These calculated values have been blurred a little, so none is exact

Crystal	Space group	System	Functional	Remark	Result
diamond (carbon)	-	substitutional As atom next to a native C interstitial (As_C–Cᵢ)	approximate HSE06	-	binding energy (positive if they attract) (As_C(0) + C_i(-1) → As_C–C_i(-1)) 5.22 eV
monoclinic hafnium dioxide	-	S-for-O substitution next to an Y-for-Hf substitution (SO–YHf)	approximate HSE06	S_O–Y_Hf(+7) may not be converged; the host may rearrange around S_O–Y_Hf(+5); S_O–Y_Hf(+5) may not be converged; a level of S_O–Y_Hf may be missing	transition level above valence band (+7/+5) 0.15 eV
alpha-Al2O3	R-3c	Ti on Al's site next to Y on Al's site	approximate HSE06	-	transition level above valence band (0/-1) 5.51 eV
wurtzite gallium(III) nitride	-	Fe-for-Ga substitution next to a native N interstitial (Fe_Ga–Nᵢ)	approximate HSE06	-	binding energy (positive if they attract) (Fe_Ga(0) + N_i(+1) → Fe_Ga–N_i(+1)) 0.53 eV
zircon-type ZrSiO₄	-	F-for-O substitution next to a F-for-O substitution (FO–FO)	approximate HSE06	F_O–F_O(0) has rearranged away from the named sites; the host may rearrange around F_O–F_O(0); the host may rearrange around F_O–F_O(-1)	transition level above valence band (0/-1) 6.15 eV
HfZrO₄ (hafnium zirconate)	#7	W-for-Hf substitution next to a native O interstitial (W_Hf–Oᵢ), alloy in an ordered configuration	approximate HSE06	W_Hf–O_i(-6) may not be converged; some electrons of W_Hf–O_i(-6) may be the host's own; some electrons of W_Hf(-4) may be the host's own	binding energy (positive if they attract) (W_Hf(-4) + O_i(-2) → W_Hf–O_i(-6)) -0.13 eV
diamond cubic elemental silicon	#227	substitutional Ga atom next to the Fe interstitial (Ga_Si–Feᵢ)	approximate HSE06	-	binding energy (positive if they attract) (between neutral defects) 1.15 eV
monoclinic zirconium oxide	#14	Ga-for-Zr substitution next to a Mg-for-Zr substitution (GaZr–MgZr)	approximate HSE06	the host may rearrange around Ga_Zr–Mg_Zr(0)	binding energy (positive if they attract) (Ga_Zr(0) + Mg_Zr(0) → Ga_Zr–Mg_Zr(0)) 1.47 eV
zinc-blende gallium(III) arsenide	#216	C-for-As substitution next to a Cu-for-Ga substitution (CAs–CuGa)	approximate HSE06	-	binding energy (positive if they attract) (Fermi level at mid-gap) -0.8 eV
alpha-quartz SiO2	P3221	C on Si's site next to a vacancy of O	approximate HSE06	C_Si–v_O(+2) may not be converged; C_Si–v_O(0) may not be converged; C_Si–v_O(0) has rearranged away from the named sites	transition level above valence band (+2/0) 3.41 eV
cubic aluminium arsenide	-	O-for-As substitution next to an O-for-As substitution (OAs–OAs)	approximate HSE06	the host may rearrange around O_As–O_As(0)	transition level above valence band (+2/0) 0.98 eV
wurtzite AlN	P63mc	interstitial H next to interstitial N	approximate HSE06	H_i–N_i(-4) may not be converged	transition level above valence band (-2/-4) 5.65 eV
diamond-cubic Ge	Fd-3m	Bi on Ge's site next to Bi on Ge's site	approximate HSE06	-	binding energy (positive if they attract) (Fermi level at mid-gap) -0.3 eV
rutile germanium oxide	#136	Al-for-Ge substitution next to the H interstitial (Al_Ge–Hᵢ)	approximate HSE06	-	binding energy (positive if they attract) (Al_Ge(-1) + H_i(+1) → Al_Ge–H_i(0)) 0.64 eV
2H-tungsten(IV) selenide	-	P-for-Se substitution next to the W vacancy (PSe–VW)	approximate HSE06	P_Se–v_W(-3) may not be converged; P_Se–v_W can rearrange into a lower defect	binding energy (positive if they attract) (P_Se(-1) + v_W(-2) → P_Se–v_W(-3)) -0.42 eV
zinc-blende SiGe	-	P-for-Si substitution next to the Si vacancy (PSi–VSi), alloy in an ordered configuration	approximate HSE06	P_Si–v_Si(+1) can rearrange into a lower defect; P_Si–v_Si can rearrange into a lower defect; P_Si(+1) can rearrange into a lower defect	binding energy (positive if they attract) (Fermi level at the valence band's top) 0.52 eV
wurtzite beryllia	#186	Brᵢ diffusion, q=-1	approximate r²SCAN	-	migration barrier (in all three dimensions) 2.39 eV
A-type lanthanum(III) oxide	-	H interstitial next to a native O interstitial (Hᵢ–Oᵢ)	approximate HSE06	the host may rearrange around H_i–O_i(-3); H_i–O_i(-3) may not be converged	binding energy (positive if they attract) (H_i(-1) + O_i(-2) → H_i–O_i(-3)) -0.36 eV
4H-carborundum	#186	As-for-Si substitution next to a F-for-C substitution (AsSi–FC)	approximate HSE06	-	binding energy (positive if they attract) (As_Si(+1) + F_C(-1) → As_Si–F_C(0)) 2.7 eV
bixbyite yttrium(III) oxide	-	Si-for-Y substitution next to a Si-for-Y substitution (SiY–SiY)	approximate HSE06	the host may rearrange around Si_Y–Si_Y(0)	binding energy (positive if they attract) (between neutral defects) 1.29 eV
c-boron nitride	-	C-for-B substitution next to a Mg-for-B substitution (CB–MgB)	approximate HSE06	-	transition level above valence band (+1/0) -0.19 eV
SrTiO3	I4/mcm	Na migration by the interstitial mechanism, tetragonal, charge +1	approximate r²SCAN	-	migration barrier (in all three dimensions) 0.89 eV
bulk 2H-molybdenum(IV) sulfide	#194	diffusion of the N_S-V_S complex, q=-1, unpaired electrons: 2	approximate r²SCAN	-	migration barrier (within the (0 0 1) plane) 2.33 eV
beta-gallia	#12	N-for-O substitution next to a Si-for-Ga substitution (NO–SiGa)	approximate HSE06	-	transition level above valence band (+1/0) 1.99 eV